Estimates for ideal, clean interfaces

V3Sb(110) deposited on RbDyO2(10-14) was studied in ML-estimated r2SCAN+rVV10 (remark: this method failed a lab check: work of separation), where its work of separation per unit area equals 1.97 J m⁻².
Within ML-estimated r2SCAN+rVV10, vanadium diboride (10-12) deposited on nickel subsulfide (21-31) is found to have a work of separation per unit area of 2.45 J m⁻².